Wherever a method is named below, the value is a machine-learned estimate of what it would give, not a calculation or measurement. Some random noise has been added.

The relaxed interfacial work of separation that ML-predicted r2SCAN+rVV10 assigns to KCl(110) coated with Cr(110), with B impurities at 9.1e14 cm⁻² at the boundary (remark: this method failed a lab check: a work of adhesion's change between two substrates) is about 0.62 J m⁻².
Turning to Mg on Si's site next to vanadium on Ge's site in zinc-blende SiGe (F-43m, an ordered alloy), the ML-predicted HSE06 pairing energy for neutral pair from neutral constituents (positive = bound) amounts to 1.68 eV.
Note on a vacancy of Ge next to interstitial S in diamond-cubic Ge (Fd-3m): pairing energy for neutral defects (energy released on pairing) with ML-predicted HSE06 is 2.7 eV.
In ML-predicted HSE06, the binding energy (positive if they attract) (between neutral defects) associated with Ca on Ge's site next to Nb on Si's site in zinc-blende SiGe (F-43m, an ordered alloy) is 3.18 eV.
With ML-predicted HSE06, the E_bind for neutral pair from neutral constituents (energy cost of separating the pair) for a complex of a Cu substitutional on Ge and a Se substitutional on Ge in zinc-blende SiGe (an ordered alloy) is 1.32 eV.
[ML-predicted r2SCAN] The segregation energy (dopant energy at the best interface site minus that inside the semiconductor) for Se at a site normally held by Ge where Hf3Ge2 (U3Si2 type) meets Ge(110) (remark: an idealized interface) is -2.7 eV.
The short answer is that the ML-predicted HSE06 incremental interstitial binding energy for the defect in diamond cubic Si (Fd-3m) made by adding an extra Pt atom between lattice sites to the vacancy-centred CV cluster (remark: all defects neutral) is 4.88 eV.
Property: segregation energy (negative when the best interface site is more stable than a site inside the semiconductor); system: an interface between IrSi and SiGe(110) containing interstitial Ag (remark: an idealized interface); ML-predicted r2SCAN value: -1.9 eV.
For a complex of a Mn-on-Si substitution and a vanadium interstitial defect in zincblende Si<sub>0.5</sub>Ge<sub>0.5</sub> (alloy with ordered site occupancy), ML-predicted HSE06 gives the pair binding energy (neutral defects, energy cost of separating the pair) as about 2.8 eV.
The short answer is that the ML-predicted r2SCAN interfacial work of separation for the Ni(111)/baddeleyite-structured ZrO2(111) junction incorporating S at a dose of 9.1e14 cm^-2 (remark: not checked against measurements) is 0.19 J m⁻².
The ML-predicted HSE06 number for the pair binding energy (energy released on pairing) for neutral defects of a vacancy of O next to interstitial Cu in tetragonal SrTiO3 (I4/mcm) is 1.3 eV.
Note on Zn at an interstitial site at an interface site in the WGe2/Si(110) stack (remark: an idealized interface): interfacial segregation energy with ML-predicted r2SCAN is about -2.2 eV.
For Na on Si's site next to interstitial Ti in diamond cubic Si (Fd-3m), the ML-predicted HSE06 binding energy (positive if they attract) (between neutral defects) is 2.8 eV.
The table lists the ML-predicted HSE06 sequential binding energy (energy with which the preformed neutral cluster holds one further neutral interstitial) for the dopant-decorated vacancy Se2V in Ge after capturing one Pt atom in an interstitial position as 2.3 eV.
The ML-predicted HSE06 binding energy of the complex (neutral pair from neutral constituents, energy cost of separating the pair) for a vacancy of Cu next to Bi on Cu's site in Cu2O (Pn-3m) is about 2.0 eV.
The binding energy (positive if bound) for neutral defects obtained with ML-predicted HSE06 for a defect pair of a carbon-on-silicon substitution and a cadmium-on-silicon substitution in zinc-blende Si0.5Ge0.5 (an ordered alloy) is 0.5 eV.
Result for a vacancy whose nearest neighbours include four P in diamond-cubic Ge (Fd3̄m) after capturing the Ta interstitial, ML-predicted HSE06 level, interstitial binding energy (relative to the existing neutral cluster and a distant neutral interstitial, positive if bound): 2.96 eV.
